Surrogate-model predictions for real and hypothetical materials:

formula & space group & system & functional & remark & result \\
\hline
a-Hf–Al–Sc–P–O (15.6 at.% Hf, 14.9 at.% Al, 4.4 at.% Sc, 1.5 at.% P and 63.7 at.% O) & - & - & ML-r2SCAN+rVV10 & a learned potential made the glass & Young's modulus 145 GPa \\
bismuth & R$\bar{3}$m, No. 166 & chromium dissolved at low concentration & ML-r2SCAN+rVV10 & - & heat of solution from its element 1.63 eV \\
junction between MgS$_{1-x}$Se$_x$ (x = 0.5) and GaAs$_{1-x}$Sb$_x$ (x = 0.6875) on GaAs(110) & - & - & ML-HSE06 with spin–orbit coupling & this method failed a lab check & hole barrier from the first layer into the second -2.49 eV \\
LiYb2InGe2 & Pnma & - & ML-HSE06 & - & predicted band gap 0.00 eV \\
PrIrIn & P$\bar{6}$2m, No. 189 & (11$\bar{2}$1) facet & ML-RPBE & - & adsorption energy of CO by RPBE -1.82 eV \\
Sr4SbAsO & I4mm & interstitial H, in the growth that favours it most & ML-r2SCAN+rVV10 with HSE06 band edges & further charges may be stable & formation energy with Fermi level in mid gap 1.21 eV \\
crystalline TaHf on amorphous HfO2 & - & - & ML-r2SCAN & a learned potential made the glass & unrelaxed work of separation 3.74 J/m² \\
amorphous Zr$_{0.8}$Be$_{0.2}$O$_{1.8}$/monolayer WS$_2$ & - & - & ML-r2SCAN with hybrid band edges & a learned potential made the glass; this method failed a lab check & electron barrier 1.61 eV \\
amorphous La43Hf21Ge20Ti16 oxide & - & - & ML-r2SCAN+rVV10 & a learned potential made the glass & Young's modulus 93 GPa \\
ScNi$_3$Al$_2$ & P$\bar{3}$m1, No. 164 & (11$\bar{2}$0) facet & ML-r2SCAN & - & adsorption energy of OH by r2SCAN -1.75 eV \\
MgNiP & P4/nmm, No. 129 & - & ML-r2SCAN & - & plasma frequency 4.10 eV \\
KMn2Ge2H & P4/mmm & - & ML-r2SCAN & - & plasma energy in r2SCAN 2.16 eV \\
In$_5$B$_{10}$AsO$_{16}$ & Cm, No. 8 & - & ML-HSE06 & - & predicted band gap 1.88 eV \\
Zn0.6875Cd0.3125Se/ZnS0.0625Se0.4375Te0.5 on Zn0.75Cd0.25Se(001) & - & - & ML-HSE06 with spin–orbit coupling & this method failed a lab check & hole barrier from the first layer into the second -0.59 eV \\
ScPd$_2$Au & P4/mmm, No. 123 & - & ML-r2SCAN & - & shear modulus 68 GPa \\
amorphous Si59Al30Na11 oxide & - & - & ML-r2SCAN & a learned potential made the glass & static dielectric constant 5.16 \\
Sr$_3$Mg$_3$Tc$_3$O$_{14}$ & P2$_1$/c, No. 14 & - & ML-r2SCAN & without LO-TO splitting & highest zone-center phonon frequency 811 cm-1 \\
NiSi$_2$ on AlAs(001) & - & - & ML-r2SCAN & - & interface energy 0.93 J/m² \\
PdGa5 on CdS(000-1) & - & - & ML-r2SCAN & - & interface energy 0.18 J/m² \\
junction between β-Al$_{0.5}$In$_{0.25}$Ga$_{1.25}$O$_3$ and β-(Al$_x$Ga$_{1-x}$)$_2$O$_3$ (x = 0.625) on β-Ga$_2$O$_3$(010) & - & - & an ML model of a dielectric-dependent hybrid with spin–orbit coupling & this method failed a lab check & electron barrier from the first layer into the second 1.06 eV \\
ZnBeTe$_2$ & Pna2$_1$, No. 33 & - & ML-HSE06 & - & predicted band gap 2.86 eV \\
Ir(S) alloy at 500 K & - & - & ML-r2SCAN & - & free energy of segregation to grain boundaries -1.90 eV \\
SrTa$_2$O$_6$(100) [Pnma] on top of Ge(110) [Fd$\bar{3}$m] & - & - & ML-r2SCAN+rVV10 with HSE06 band edges & - & valence offset (film less substrate) -4.98 eV \\
ScTaO4 & Pbcn & Si on Sc's site, in the growth that favours it most & ML-r2SCAN with HSE06 band edges & further charges may be stable & formation energy with Fermi level in mid gap -0.25 eV \\
a-Hf–Y–Si–O–N (21 at.% Hf, 17 at.% Y, 2.4 at.% Si, 34 at.% O and 25.6 at.% N) & - & - & ML-r2SCAN with HSE06's shift & a learned potential made the glass; this method failed a lab check & predicted Tauc gap 3.46 eV \\
a-Si–Ta–Ca–O (24.5 at.% Si, 6.3 at.% Ta, 2.3 at.% Ca and 66.9 at.% O) & - & - & ML-r2SCAN+rVV10 & a learned potential made the glass & density 3.37 g/cm³ \\
Y$_9$Ga$_3$N$_2$ & P$\bar{3}$m1, No. 164 & - & ML-r2SCAN & - & mean linear thermal expansion at 300 K 11.1 ppm/K \\
monolayer PtSe$_2$ contacted by Tl(0001) & - & - & ML-r2SCAN+rVV10 with HSE06 band edges & this method failed a lab check & electron barrier 0.59 eV \\
CaTi$_2$V$_2$As$_5$ & I4/m, No. 87 & - & ML-r2SCAN & - & phonon-limited resistivity at 300 K 124 μΩ cm \\
monolayer ZrNCl on NbS2 & - & - & ML-r2SCAN+rVV10 with HSE06 band edges & this method failed a lab check & electron barrier 1.65 eV \\
GeSiO3 & P21/c & Ga on Ge's site & ML-r2SCAN+rVV10 with HSE06 band edges & further charges may be stable & transition level above valence band (+1/0) 1.53 eV \\
BaCa$_2$Au$_3$ & Cmmm, No. 65 & (1 3 1) facet & ML-r2SCAN & - & surface energy 0.56 J/m2 \\